Machine-learning estimates, not calculations

When the complex formed by a C-for-O substitution and a Mg-for-Ti substitution (CO–MgTi) in rutile titania (P4₂/mnm) is calculated with ML-HSE06 hybrid DFT (remark: shallow levels aren't counted), the (−3/−4) CTL above the VBM is 2.86 eV.
We ran ML-HSE06 hybrid DFT on the complex formed by an Al-for-Si substitution and a Te-for-O substitution (AlSi–TeO) in α-quartz silicon dioxide (P3₂21) (remark: shallow levels aren't counted) and found that its (+1/0) CTL above the VBM is 2.52 eV.
When the complex formed by an As-for-O substitution and an In-for-Al substitution (AsO–InAl) in θ-aluminium oxide (C2/m) is calculated with estimated HSE06 hybrid DFT (remark: shallow levels aren't counted), the (0/−1) CTL above the VBM is 3.19 eV.
We ran estimated HSE06 hybrid DFT on the complex formed by a C-for-O substitution and a La-for-Y substitution (CO–LaY) in bixbyite yttrium(III) oxide (remark: shallow levels aren't counted) and found that its (+6/+4) CTL above the VBM is 2.11 eV.
We ran ML-HSE06 hybrid DFT on the complex formed by a Sn-for-Hf substitution and a Cr interstitial defect (Sn_Hf–Crᵢ) in baddeleyite-type hafnium dioxide (remark: shallow levels aren't counted) and found that its (0/−1) CTL above the VBM is 4.39 eV.
We ran ML-HSE06 hybrid DFT on the complex formed by a F-for-C substitution and a vanadium-for-C substitution in 4H-silicon carbide (remark: shallow levels aren't counted) and found that its (+4/+2) CTL above the VBM is 0.36 eV.
We ran ML-estimated HSE06 hybrid DFT on the complex formed by a F-for-Sb substitution and a Mn interstitial defect (F_Sb–Mnᵢ) in gallium antimonide-I (remark: shallow levels aren't counted) and found that its (0/−1) CTL above the VBM is 0.58 eV.
When the complex formed by a Nb-for-Ga substitution and a Ni interstitial defect (Nb_Ga–Niᵢ) in wurtzite gallium(III) nitride is calculated with ML-HSE06 hybrid DFT (remark: shallow levels aren't counted), the (+1/0) CTL above the VBM is 2.58 eV.
When the complex formed by a Si-for-Ga substitution and a Te-for-As substitution (SiGa–TeAs) in zinc-blende gallium(III) arsenide (F-43m) is calculated with ML-predicted HSE06 hybrid DFT (remark: shallow levels aren't counted), the (+2/0) CTL above the VBM is 1.22 eV.
We ran estimated HSE06 hybrid DFT on the complex formed by a Sb-for-Zr substitution and a vacant Zr site (SbZr–VZr) in monoclinic zirconium oxide (P2₁/c) (remark: shallow levels aren't counted) and found that its (0/−3) CTL above the VBM is 1.81 eV.
We ran estimated HSE06 hybrid DFT on C on O's site next to a vacancy of In in bixbyite In2O3 (Ia-3) (remark: shallow levels aren't counted) and found that its (+3/+2) CTL above the VBM is 2.21 eV.
When the complex formed by a Fe-for-Ga substitution and a Na-for-Ga substitution (FeGa–NaGa) in β-gallia (C2/m) is calculated with ML-estimated HSE06 hybrid DFT (remark: shallow levels aren't counted), the (−1/−2) CTL above the VBM is 1.76 eV.